Estimated by a model fitted to DFT

Crystal; Method; Remark; Work of separation [J m⁻²]
rhombohedral BiI₃(01-12) with an orthorhombic Cu₃Ge(001) overlayer; ML-predicted r²SCAN+rVV10; this method failed a lab check: work of separation; 0.76
tetragonal Zr₅Te₄(110) with an orthorhombic Nb₂C(100) overlayer; ML-predicted r²SCAN+rVV10; -; 2.26
fcc Ni(100) with a cubic MgPd(110) overlayer; ML-predicted r²SCAN+rVV10; -; 3.32
monoclinic HfSe₃(10-1) with a cubic LaAlO₃(110) overlayer; ML-predicted r²SCAN+rVV10; -; 0.84
monoclinic NdCuS₂(001) with a hexagonal LaGa₂(0001) overlayer; ML-predicted r²SCAN+rVV10; this method failed a lab check: work of separation; 1.84
cubic TiPtGe(110) with a hexagonal Ru(10-11) overlayer; ML-predicted r²SCAN+rVV10; this method failed a lab check: work of separation; 4.72
Pm-3m LaPb3(100) on Fm-3m CaTe(100); ML-predicted r²SCAN+rVV10; this method failed a lab check: work of separation; 0.57
monoclinic ScTaO₄(11-1) with a tetragonal VNi₃(001) overlayer; ML-predicted r²SCAN+rVV10; this method failed a lab check: work of separation; 2.13
rock-salt MgO(100) with a monoclinic HfTe₃(001) overlayer; ML-predicted r²SCAN+rVV10; this method failed a lab check: work of separation; 0.48
Ti-terminated 211 MAX-structured Ti₂GaC(0001)–CuAu(101) interface; ML-predicted r²SCAN+rVV10; this method has passed no lab check, and failed one on pairs that react; 4.08
Pnnm PtGe2(101) on P6/mmm MgB2(10-11); ML-predicted r²SCAN+rVV10; -; 2.29
cubic Co₂MnSi(110) with a Heusler Co₂MnGe(100) overlayer; ML-predicted r²SCAN+rVV10; -; 4.6
CuPd(110) on TiSi2(010) (C54 structure); ML-predicted r²SCAN+rVV10; this method has passed no lab check, and failed one on pairs that react; 3.65
C2/m Ni3Sn4(100) on P63/mmc Hf(0001); ML-predicted r²SCAN+rVV10; -; 3.66
Fd-3m Si(110) on Fd-3m ZnAl2O4(110); ML-predicted r²SCAN+rVV10; -; 1.64
cubic LuPd(100) with a cubic BaNbO₃(110) overlayer; ML-predicted r²SCAN+rVV10; -; 2.6
scheelite-type SrZnF₄(112) with a β-BaCu₄S₃(010) overlayer; ML-predicted r²SCAN+rVV10; -; 0.56
cubic Rb₂Se(111) with a rhombohedral RbTmO₂(0001) overlayer; ML-predicted r²SCAN+rVV10; -; 0.47
β-W(100) with a bcc Nb(110) overlayer; ML-predicted r²SCAN+rVV10; -; 5.36
orthorhombic NiSi(001) with a tetragonal NbP(101) overlayer; ML-predicted r²SCAN+rVV10; -; 3.01
cubic LaNi₂(100) with an orthorhombic Ti₉Se₂(100) overlayer; ML-predicted r²SCAN+rVV10; -; 3.36
P6/mmm MgB2(10-11) on Pnma Ni2Si(001); ML-predicted r²SCAN+rVV10; -; 3.05
C15 YNi₂(110) with an orthorhombic Fe₃C(010) overlayer; ML-predicted r²SCAN+rVV10; -; 3.97
P63/mmc Ru(0001) on Fm-3m La(111); ML-predicted r²SCAN+rVV10; -; 3.77
Sc-terminated aluminium diboride-structured ScB₂(11−21)–Li(110) interface; ML-predicted r²SCAN+rVV10; this method has passed no lab check, and failed one on pairs that react; 1.51
pyrochlore Ca₂Ta₂O₇(110) with a CsCl-type HoHg(110) overlayer; ML-predicted r²SCAN+rVV10; this method failed a lab check: work of separation; 1.52
hexagonal MoC(11-20) with a fcc Cu(111) overlayer; ML-predicted r²SCAN+rVV10; -; 3.37
Fm-3m Li2S(111) on R-3m RbYS2(0001); ML-predicted r²SCAN+rVV10; -; 0.25
cubic ZrO₂(111) with an orthorhombic SrCaGe(001) overlayer; ML-predicted r²SCAN+rVV10; -; 0.82
PbFCl-type NdOCl(001) with an orthorhombic SrRuO₃(010) overlayer; ML-predicted r²SCAN+rVV10; this method failed a lab check: work of separation; 1.01
fcc Rh(110) with a trigonal Ni₂In₃(10-10) overlayer; ML-predicted r²SCAN+rVV10; -; 3.48
trigonal La₂O₂S(0001) with a cubic InP(111)B overlayer; ML-predicted r²SCAN+rVV10; -; 0.74